Surrogate-model predictions

Crystal  Method  Remark  Work of separation per unit area [J/m²]
V2AlC (0001) on a GeAsSe (001) substrate  ML-r2SCAN+rVV10  this method failed a lab check: work of separation  2.4
NbRh3 (110) on a Bi2OS2 (001) substrate  ML-r2SCAN+rVV10  this method failed a lab check: work of separation  2.4